Machine-learning estimates, not calculations

CuPd(110)/Sr-ended orthorhombic perovskite-type SrSnO3(010) interface / ML-r²SCAN+rVV10 (remark: this method failed a lab check: a work of adhesion's change between two substrates) / work of separation W_sep 1 J/m2
delafossite PtCoO2(11-20)/tetragonal TaAs(001) stack / ML-r²SCAN+rVV10 / work of separation W_sep 4.7 J/m2
cubic TiW(110) [bcc (110)]/C15 PrPt2(110) stack / ML-r²SCAN+rVV10 / work of separation W_sep 4 J/m2
ζ-Fe2N-type W2C(101)/rhombohedral InSe(0001) stack / ML-r²SCAN+rVV10 (remark: this method failed a lab check: work of separation) / work of separation W_sep 1.9 J/m2